Calculated results with some random noise added

Task: estimate the approximate hybrid DFT (HSE06) result for a complex of an Al dopant on a Hf site and a Ti dopant on a Hf site in orthorhombic HfO2 [No. 29].
Answer: transition level above valence band (-2/-3) 5.88 eV

Q: What does approximate hybrid DFT (HSE06) give for a complex of a C dopant on a N site and a Ga dopant on an Al site in wurtzite AlN?
A: The transition level above valence band (+1/0) is 0.65 eV.